Surrogate-model predictions

ML-predicted HSE06 gives the Nb-Ti pair (Nb(Hf)–Ti(Hf)) in monoclinic HfO2 a pair binding energy ((Nb(Hf)–Ti(Hf))′′ from Nb(Hf)′ + Ti(Hf)′, energy cost of separating the pair) of -0.17 eV.